Surrogate-model predictions

cubic diamond (carbon), defect pair of substitutional As and interstitial Cu (As_{C}–Cuᵢ) by ML-predicted HSE06 hybrid DFT (remark: shallow levels aren't counted) → (+2/+1) charge transition level above the VBM 1.96 eV
ZnTe in F-43m, O on Te's site next to Zn on Te's site by ML-estimated HSE06 hybrid DFT → pairing energy for O_{Te}× + Zn_{Te}• -> (O_{Te}–Zn_{Te})• (positive means attraction) 0.31 eV
sinoite (disilicon dinitride oxide), defect pair of a Se dopant on a N site and interstitial F (Se_{N}–Fᵢ) by ML-HSE06 hybrid DFT → pairing energy for Se_{N}′ + Fᵢ′ -> (Se_{N}–Fᵢ)′′ (positive means attraction) 1.08 eV
diamond-cubic Ge in Fd-3m, Ni on Ge's site next to interstitial Ni by ML-HSE06 hybrid DFT (remark: shallow levels aren't counted) → (0/−2) charge transition level above the VBM 0.43 eV
monoclinic gallium(III) oxide, defect pair of a C dopant on an O site and a Re dopant on a Ga site (C_{O}–Re_{Ga}) by ML-predicted HSE06 hybrid DFT (remark: shallow levels aren't counted) → (0/−1) charge transition level below the CBM 0.22 eV
monoclinic zirconium dioxide in P2₁/c, no. 14, defect pair of a C dopant on an O site and a Cu dopant on a Zr site (C_{O}–Cu_{Zr}) by surrogate HSE06 hybrid DFT → pairing energy for C_{O}•••••• + Cu_{Zr}′′ -> (C_{O}–Cu_{Zr})•••• (positive means attraction) 3.88 eV
CuAu-I ordered In₀.₅Ga₀.₅As, defect pair of a Nb dopant on an In site and a Zr dopant on an In site (Nb_{In}–Zr_{In}), ordered mixed crystal by ML-estimated HSE06 hybrid DFT → pairing energy for neutral pair from neutral constituents (positive means attraction) 0.1 eV
4H-silicon carbide, defect pair of a Cl dopant on a C site and a Na dopant on a C site (Cl_{C}–Na_{C}) by ML-HSE06 hybrid DFT → pairing energy for neutral pair from neutral constituents (positive means attraction) 3.6 eV
wurtzite gallium nitride in P6₃mc, no. 186, defect pair of a Na dopant on a Ga site and the Ga self-interstitial (Na_{Ga}–Gaᵢ) by ML-estimated HSE06 hybrid DFT (remark: shallow levels aren't counted) → (+2/+1) charge transition level above the VBM 0.1 eV
InGaZnO₄ (IGZO) in P2/m, no. 10, defect pair of a Si dopant on an In site and a vacancy on the In sublattice (Si_{In}–V_{In}), ordered mixed crystal by ML-HSE06 hybrid DFT → pairing energy for Fermi energy at the valence band edge (positive means attraction) 0.83 eV
wurtzite ZnO in P63mc, K on Zn's site next to Na on Zn's site by surrogate HSE06 hybrid DFT → pairing energy for Fermi energy at the conduction band edge (positive means attraction) -0.42 eV
ordered Hf₀.₅Zr₀.₅O₂ in Pc, no. 7, defect pair of a Ge dopant on a Hf site and a vacancy on the O sublattice (Ge_{Hf}–V_{O}), ordered mixed crystal by ML-predicted HSE06 hybrid DFT (remark: shallow levels aren't counted) → (−1/−2) charge transition level below the CBM 1.12 eV
zinc-blende aluminum arsenide, defect pair of a Fe dopant on an Al site and a vacancy on the As sublattice (Fe_{Al}–V_{As}) by ML-HSE06 hybrid DFT → pairing energy for Fe_{Al}′ + V_{As}′ -> (Fe_{Al}–V_{As})′′ (positive means attraction) 0.61 eV
ZrSiO4 in I41/amd, Ti on Zr's site next to interstitial Cu by ML-estimated HSE06 hybrid DFT (remark: shallow levels aren't counted) → (−1/−2) charge transition level above the VBM 6.17 eV
2H-molybdenum disulphide, defect pair of a vacancy on the Mo sublattice and interstitial Cu (V_{Mo}–Cuᵢ) by ML-HSE06 hybrid DFT → pairing energy for Fermi energy at mid-gap (positive means attraction) 1.71 eV
ceria (cerium dioxide), defect pair of a F dopant on an O site and a vacancy on the O sublattice (F_{O}–V_{O}) by ML-HSE06 hybrid DFT (remark: shallow levels aren't counted) → (+2/+1) charge transition level above the VBM 2.76 eV
monoclinic HfO2 in P21/c, As on Hf's site next to interstitial Cr by estimated HSE06 hybrid DFT (remark: shallow levels aren't counted) → (+2/+1) charge transition level above the VBM 2.61 eV
tetragonal STO, defect pair of a C dopant on a Ti site and a P dopant on a Sr site (C_{Ti}–P_{Sr}) by ML-predicted HSE06 hybrid DFT (remark: shallow levels aren't counted) → (−1/−3) charge transition level above the VBM 3.3 eV
hexagonal germania, defect pair of a C dopant on a Ge site and a Si dopant on a Ge site (C_{Ge}–Si_{Ge}) by ML-predicted HSE06 hybrid DFT → pairing energy for Fermi energy at the conduction band edge (positive means attraction) -0.07 eV
HfSiO4 in I41/amd, Fe on Si's site next to Ge on Si's site by ML-estimated HSE06 hybrid DFT → pairing energy for Fe_{Si}× + Ge_{Si}× -> (Fe_{Si}–Ge_{Si})× (positive means attraction) 0.07 eV
alpha-quartz silica, defect pair of a N dopant on an O site and interstitial C (N_{O}–Cᵢ) by ML-HSE06 hybrid DFT → pairing energy for Fermi energy at the conduction band edge (positive means attraction) -1.06 eV
Y3Al5O12 in Ia-3d, I migration by the vacancy mechanism, garnet, on O's site, paired with a vacancy of O, charge +1 by ML-predicted r2SCAN meta-GGA → migration barrier 3.64 eV
cubic gallium arsenide, defect pair of a Li dopant on a Ga site and a Li dopant on a Ga site (Li_{Ga}–Li_{Ga}) by ML-HSE06 hybrid DFT → pairing energy for Li_{Ga}′′ + Li_{Ga}′′ -> (Li_{Ga}–Li_{Ga})′′′′ (positive means attraction) -1.3 eV
BN (boron nitride) in F4̄3m, no. 216, defect pair of a Nb dopant on a B site and interstitial Ni (Nb_{B}–Niᵢ) by ML-estimated HSE06 hybrid DFT (remark: shallow levels aren't counted) → (0/−1) charge transition level above the VBM 4.92 eV